V5Ru2Pt (P-3m1) was studied in ML-r²SCAN, where its formation energy equals -0.4 eV atom⁻¹. FeAl2In (P42/mnm) was studied in ML-r²SCAN, where its formation energy equals -0.1 eV atom⁻¹. In2CP (Pmm2) was studied in ML-r²SCAN, where its formation energy equals 0.0 eV atom⁻¹. Within ML-r2SCANh, SrTa2Si4O14 (Pc) is found to have a formation energy of -3.2 eV atom⁻¹. Within ML-r²SCAN, Nb2S (Cmcm) is found to have a formation energy of -0.7 eV atom⁻¹. Zr3As4 (I-43d) was studied in ML-r2SCAN+rVV10, where its formation energy equals -1.1 eV atom⁻¹. Within ML-r²SCAN, In7Cu5Ir (P4/mmm) is found to have a formation energy of -0.1 eV atom⁻¹. Ge2C (P-3m1) was studied in ML-r²SCAN, where its formation energy equals 0.2 eV atom⁻¹. MoSe4 (P-1) was studied in ML-r2SCAN+rVV10, where its formation energy equals -0.4 eV atom⁻¹. Na2CdSn2Se6 (C2/m) was studied in ML-r2SCAN+rVV10, where its formation energy equals -0.8 eV atom⁻¹. Within ML-r²SCAN, Ca3AgAu2 (Cmmm) is found to have a formation energy of -0.6 eV atom⁻¹. Within ML-PBEsol, LiSr (P-6m2) is found to have a formation energy of 0.0 eV atom⁻¹. Within ML-r2SCAN+rVV10, ZnCu2SiTe2Se2 (C2) is found to have a formation energy of -0.3 eV atom⁻¹. Within ML-r2SCAN+rVV10, BaAg2SiSeS3 (Cm) is found to have a formation energy of -1.0 eV atom⁻¹. Within ML-r²SCAN, AlOs6Nb5 (Immm) is found to have a formation energy of -0.3 eV atom⁻¹. Within ML-r2SCAN+rVV10, W2Te3Sn (Cmce) is found to have a formation energy of 0.0 eV atom⁻¹. Ca5Sc12Al6Cu2 (I4/m) was studied in ML-r²SCAN, where its formation energy equals -0.2 eV atom⁻¹. Within ML-HSE06, TiRhLaBaO6 (F-43m) is found to have a formation energy of -2.7 eV atom⁻¹. HfMgLi2O4 (I-4m2) was studied in ML-HSE06, where its formation energy equals -2.8 eV atom⁻¹. VAg2SrO4 (P-1) was studied in ML-r2SCAN+U, where its formation energy equals -2.0 eV atom⁻¹. Within ML-r²SCAN, Ca3Ga2Si4Ir2Ru (P-3m1) is found to have a formation energy of -0.7 eV atom⁻¹. VZnCu2SeS3 (Pc) was studied in ML-HSE06, where its formation energy equals -0.8 eV atom⁻¹. Within ML-r²SCAN, Mg6YNd (P-43m) is found to have a formation energy of -0.1 eV atom⁻¹. Within ML-r2SCAN+rVV10, Sr4LiSbTe3 (Pnma) is found to have a formation energy of -1.7 eV atom⁻¹. Within ML-r2SCAN+U, Zn2Ni5P2Pt2O16 (Imma) is found to have a formation energy of -1.5 eV atom⁻¹. Ba3Se4Cl2 (C2/c) was studied in ML-r2SCAN+rVV10, where its formation energy equals -2.1 eV atom⁻¹. brown phase CuNd2BaO5 was studied in ML-r²SCAN, where its formation energy equals -2.9 eV atom⁻¹. AlFe2Nb8 (C2/m) was studied in ML-r²SCAN, where its formation energy equals 0.0 eV atom⁻¹. Within ML-r2SCAN+rVV10, Mg2Ge3O8 (I41/amd) is found to have a formation energy of -2.2 eV atom⁻¹. PbRbCsI2F4 (I4/mmm) was studied in ML-r2SCAN+rVV10, where its formation energy equals -2.1 eV atom⁻¹. GaTi4As (P4/mcc) was studied in ML-r²SCAN, where its formation energy equals -0.6 eV atom⁻¹. Bi3TlZr6Hf2N4 (P3m1) was studied in ML-r²SCAN, where its formation energy equals -1.2 eV atom⁻¹.